At the ML-DFT-r2SCAN level, Ta12PdRh2W9 (Pmm2) shows a transverse contraction ratio of 0.322.
At the ML-DFT-r2SCAN level, CaMg<sub>2</sub>Ni<sub>3</sub> (C2/c, monoclinic) shows a transverse contraction ratio of 0.306.
According to ML-DFT-r2SCAN, NiPdSb2 (P-3m1) has a transverse contraction ratio of 0.336.
At the ML-r2SCAN+U level, O<sub>4</sub>TiV (I4<sub>1</sub>md, tetragonal) shows a transverse contraction ratio of 0.287.
According to ML-DFT-r2SCAN, LiRuSiV (P4/nmm, tetragonal) has a transverse contraction ratio of 0.235.
According to ML-r2SCAN+rVV10, FN<sub>2</sub>Zr<sub>4</sub> (R-3m, rhombohedral) has a transverse contraction ratio of 0.288.
According to ML-DFT-r2SCAN, AuCuGa<sub>2</sub> (Imm2, orthorhombic) has a transverse contraction ratio of 0.358.
According to ML-DFT-r2SCAN, BO<sub>3</sub>Se<sub>3</sub>Y<sub>3</sub> (Fdd2, orthorhombic) has a transverse contraction ratio of 0.299.
At the ML-DFT-r2SCAN level, CGa<sub>2</sub>Ti<sub>6</sub> (P-1, triclinic) shows a transverse contraction ratio of 0.273.
At the ML-DFT-r2SCAN level, Ca2In8P (P4/mmm) shows a transverse contraction ratio of 0.331.
According to ML-DFT-r2SCAN, Ga<sub>6</sub>PdW (P4/mmm, tetragonal) has a transverse contraction ratio of 0.291.
According to ML-DFT-r2SCAN, MoNb<sub>6</sub>Ti (I4/mmm, tetragonal) has a transverse contraction ratio of 0.399.
At the ML-r2SCAN+rVV10 level, Ca<sub>2</sub>RhSr (P2<sub>1</sub>/m, monoclinic) shows a transverse contraction ratio of 0.275.
According to ML-DFT-r2SCAN, Au<sub>3</sub>Bi<sub>8</sub>MgSc<sub>18</sub>Zr<sub>6</sub> (Pmmm, orthorhombic) has a transverse contraction ratio of 0.264.
At the ML-r2SCAN+rVV10 level, Cd<sub>3</sub>Mg<sub>2</sub>S<sub>4</sub>Se (I-4m2, tetragonal) shows a transverse contraction ratio of 0.371.
At the ML-DFT-r2SCAN level, As<sub>2</sub>LaNiZn (P2<sub>1</sub>/m, monoclinic) shows a transverse contraction ratio of 0.319.
According to ML-DFT-r2SCAN, HfInSn<sub>6</sub> (P4/mmm, tetragonal) has a transverse contraction ratio of 0.377.
At the ML-DFT-r2SCAN level, Cd<sub>6</sub>Rh<sub>8</sub>Sr<sub>3</sub>Ti<sub>4</sub>V (P1, triclinic) shows a transverse contraction ratio of 0.341.
At the ML-DFT-r2SCAN level, Sc9WGa2 (P4/mmm) shows a transverse contraction ratio of 0.265.
According to ML-DFT-r2SCAN, Zn3TaRh2 (P4/mmm) has a transverse contraction ratio of 0.319.
According to ML-r2SCAN+rVV10, O<sub>3</sub>SiSn (R-3, rhombohedral) has a transverse contraction ratio of 0.201.
According to ML-DFT-r2SCAN, BaS<sub>4</sub>Y<sub>2</sub> (Pnma, orthorhombic) has a transverse contraction ratio of 0.266.
At the ML-DFT-r2SCAN level, BaNb<sub>3</sub>Pd<sub>10</sub>Rh<sub>8</sub>Si<sub>3</sub> (P6<sub>3</sub>mc, hexagonal) shows a transverse contraction ratio of 0.336.
According to ML-DFT-r2SCAN, Ti4CoCuP2 (Pm) has a transverse contraction ratio of 0.255.
According to ML-DFT-r2SCAN, Fe<sub>4</sub>Ga<sub>8</sub>Nd (I4/mmm, tetragonal) has a transverse contraction ratio of 0.256.
According to ML-r2SCAN+rVV10, As<sub>6</sub>GdLa<sub>5</sub> (P4/mmm, tetragonal) has a transverse contraction ratio of 0.243.
At the ML-DFT-r2SCAN level, PtAg2Rh (R-3m) shows a transverse contraction ratio of 0.346.
According to ML-DFT-r2SCAN, Cu<sub>4</sub>SnV (I4/mmm, tetragonal) has a transverse contraction ratio of 0.330.
According to ML-DFT-r2SCAN, LaOsSi<sub>2</sub> (P2<sub>1</sub>/m, monoclinic) has a transverse contraction ratio of 0.281.
At the ML-DFT-r2SCAN level, Hg2SnSiP4 (I-4) shows a transverse contraction ratio of 0.288.
According to ML-r2SCAN+U, FeIrO<sub>6</sub>Pb<sub>2</sub> (P-3m1, trigonal) has a transverse contraction ratio of 0.332.
At the ML-r2SCAN+rVV10 level, Ca19Ga8N7 (Fm-3m) shows a transverse contraction ratio of 0.200.